Rough figures, taken from calculations and perturbed at random.

At the approximate r²SCAN+rVV10 with HSE06 band edges level, the valence-band offset (WSe2 minus Mo0.5W0.5S2) for 1L-W0.5Mo0.5S2/1L-WSe2 (remark: this method failed a lab check: barrier for holes) is 1.13 eV.
Note that the approximate hybrid DFT (HSE06) 3D migration energy barrier Em for Hf interstitial migration in zinc-blende aluminum arsenide (F-43m, cubic, charge state +1, unpaired electrons: 3) (remark: If the spin changes on the way, to 1 unpaired electrons, the barrier in r2SCAN could be as low as 1.39 eV) is about 2.2 eV.
The entry for the H_i–H_i center in hafnia (HfO2) (Pca21, orthorhombic) records the approximate hybrid DFT (HSE06) metastable (2-/-) defect level below the bottom of the conduction band as about 4.25 eV.
For a system consisting of the Ga_Ge–Al_Ge center in tetragonal germania, the approximate PBE0 pair binding energy for (Al_Ge-Ga_Ge)⁰ from Al_Ge⁰ + Ga_Ge⁰ (positive if bound) is 0.27 eV.
For the pair binding energy for neutral defects (positive if bound) of the Y_Zr–Mg_Zr center in m-zirconium dioxide, approximate hybrid DFT (HSE06) yields about 1.07 eV.
Approximate DFT (r2SCAN) puts the impurity segregation energy (interface minus bulk Si0.75Ge0.25) for Cl in an interfacial interstitial site of the Si-on-Si0.75Ge0.25(001) heterostructure (1.66×10¹⁴ per cm²) (remark: the alloy is an ordered stand-in) at 0.0 eV.
Our approximate DFT (r2SCAN) estimate of the E(impurity at interface) − E(impurity in bulk Si) for a substitutional Se impurity (Ge or Si site) at the Si0.75Ge0.25-on-Si(001) interface (0.84×10¹⁴ per cm²) (remark: the alloy is an ordered stand-in) is about -0.11 eV.
The table lists the approximate DFT (r2SCAN) impurity segregation energy (interface minus bulk Si0.5Ge0.5) for Li in an interfacial interstitial site of the Si0.5Ge0.5/Ge(001) heterostructure (0.78×10¹⁴ per cm²) (remark: the alloy is an ordered stand-in) as 0.07 eV.
For the BaMg2As2(0001)/As2Te3(201) heterointerface, approximate r²SCAN+rVV10 with HSE06 band edges gives the conduction-band offset (BaMg2As2 minus As2Te3) as 1.13 eV.
Estimated pair binding energy for (Ga_Al-Cu_i)⁻ from Ga_Al⁰ + Cu_i⁻ (positive if bound) for Ga on Al's site next to interstitial Cu in alpha-Al2O3 (R-3c) (remark: the host may rearrange around Ga_Al–Cu_i(-1); the host may rearrange around Cu_i(-1)) (approximate hybrid DFT (HSE06)): 1.8 eV.
In the case of the S-doped Ru (10-13) GB (substitutional, loose site), the grain boundary segregation energy per defect from approximate DFT (r2SCAN) is -0.88 eV.
In the approximate hybrid DFT (HSE06) description of the C_i–P_Si center in diamond cubic silicon (Fd-3m, cubic), the pair binding energy for neutral defects (positive if bound) is 0.83 eV.
With approximate hybrid DFT (HSE06), the band line-up shift (Si0.75Ge0.25 minus Si) for a substitutional Sn impurity (Ge or Si site) at the Si0.75Ge0.25-on-Si(001) interface (1.69×10¹⁴ per cm²) (remark: the alloy is an ordered stand-in) is -0.01 eV.
With exchange and correlation described by approximate hybrid DFT (HSE06), the (-/0) defect level below the bottom of the conduction band for a vacancy of Mo next to a vacancy of S in 2H-MoS2 (P63/mmc) (remark: a lower state of v_Mo–v_S(-1) may be missing) is 1.18 eV.
For a system consisting of Mg interstitial migration in zinc-blende ZnSe (F-43m, cubic, charge state +2), the approximate hybrid DFT (HSE06) 3D migration energy barrier Em is about 1.06 eV.
